Approximate values from a learned model for materials that may not exist:

Compound  Space group  Method  Hole effective mass m_h* [m_e]
Mg3Be3Ni2Sb4Se18  P-4  ML-r2SCAN+U  2.62